Approximate values from a learned model for possibly hypothetical materials (not simulated directly).

* glassy Ge10As9Si8Se73: ML-r2SCAN+rVV10 (remark: a learned potential made the glass) energy of formation ΔEf -0.1 eV per atom
* InGaP (In fraction 0.3125)/Zn0.9375Mg0.0625S0.3125Se0.6875 interface grown on GaAs(110): ML-HSE06 + spin-orbit coupling (remark: this method failed a lab check) valence band offset ΔEv (positive if lower in the second layer) 0.7 eV
* In(101)–BaSO4(001) interface: ML-r2SCAN+rVV10 (remark: this method failed a lab check) interfacial work of separation 0.3 J/m²
* C7H6CuN5 (space group P2_1): ML-r2SCAN+rVV10 CBM effective mass 6 m_e
* (1 1 2)-oriented Bi1 Co1 Ti2 surface (space group P4_2/mmc): an ML model of the study of adsorption in HSE06 (starting from r2SCAN's structures) H adsorption energy (HSE06) -1.2 eV
* In2Br (space group P63/mmc), (10-15) surface: ML-r2SCAN+rVV10 work function Φ 4.1 eV
* Pd(111)–C49-structured TiSi2(010) interface: ML-r2SCAN+rVV10 (remark: this method failed a lab check) interfacial work of separation 4.3 J/m²
* H4 Li6 N4 O2 Zn1 (space group P2_12_12_1): ML-r2SCAN+rVV10 hole effective mass mh* 4 m_e